| formula | space group | method | ΔEf [eV per atom] |
|---|---|---|---|
| Hf₂₃RuAs₁₂ | Pmm2 | ML-DFT (r2SCAN) | -0.86 |
| Fe₂AlVO₆ | Pna2₁ | ML-r2SCAN+U | -2.31 |
| C₁₁H₁₅N₃O₆S | P2₁ | ML-r2SCAN+rVV10 | -0.37 |
| LaZn₃Fe₄O₁₂ | P1̄ | ML-r2SCAN+U | -1.80 |
| Na₆Ho₈O₁₂(O₂)₃ | P2₁/c | ML-DFT (r2SCAN) | -2.88 |
| PdIr₆Ga₂ | Immm | ML-DFT (r2SCAN) | -0.11 |
| TiCrSi | Pnma | ML-DFT (r2SCAN) | -0.54 |
| Ce₂Ir₇ | R3̄m | ML-DFT (r2SCAN) | -0.60 |
| AcMg₂GeN | Cmcm | ML-DFT (r2SCAN) | -0.81 |
| ordered Cd₀.₃₇₅Zn₀.₆₂₅Cl₂ | P2/m | ML-r2SCAN+rVV10 | -1.40 |
| Y₂Sc | I4/mmm | ML-optB86b-vdW | 0.09 |
| CuCaFeF₆ | P3̄1c | ML-r2SCAN+U | -2.82 |